All values below are estimates from a machine-learned model of what the named method would give, not calculations or measurements. Some random noise has been added.

With ML-HSE06, the neutral-interstitial binding energy for silicon containing an extra N atom between lattice sites attached to a monovacancy with one Bi substituted in its first shell is 3.8 eV.
In ML-HSE06, the binding energy (drop in energy from two distant neutral defects to one neutral pair) associated with Y on the Ge sublattice in the first coordination shell of a single Cr atom replacing Ge in SiGe is 1.20 eV.
For reference, the ML-HSE06 neutral-interstitial binding energy for the H interstitial bound to the dopant-decorated vacancy Ga3V in Ge is 2.1 eV.
The pair stabilization energy (energy saved by combining two neutral defects into a neutral complex) obtained with ML-HSE06 for a complex of P on the Si sublattice and one Nb atom in an interstitial position at nearest-neighbour separation in SiGe is about 0.6 eV.
Result for a single Zn interstitial attached to a monovacancy with four Si substituted in its first shell in germanium (remark: all defects neutral), ML-HSE06 level, stepwise interstitial binding energy: about 4.8 eV.
For a system consisting of a vacancy with two In on neighbouring lattice sites in silicon with the F_i defect attached (remark: all defects neutral), the ML-HSE06 stepwise interstitial binding energy is 2.2 eV.
Our ML-HSE06 estimate of the pair binding energy (neutral charge states, negative if unbound) for Ni substituting for Si in the first coordination shell of one Ni atom in an interstitial position in SiGe (F-43m) is 1.34 eV.
Estimated interstitial detachment energy (cost of moving the added interstitial far from the cluster, all species neutral) for a single Zr interstitial held at the dopant-decorated vacancy In2V in silicon (ML-HSE06): 2.2 eV.
